These calculated values have been blurred a little, so none is exact

| compound | symmetry | case | theory | remark | pair binding energy (neutral defects, isolated defects minus complex) [eV] |
|---|---|---|---|---|---|
| monoclinic HfO2 | #14 | Si-for-Hf substitution complexed with a vacancy on the Hf sublattice (Si_Hf–V_Hf) | approximate HSE06 | the host may rearrange around Si_Hf–v_Hf(0); Si_Hf–v_Hf can rearrange into a lower defect; the host may rearrange around v_Hf(0) | 0.66 |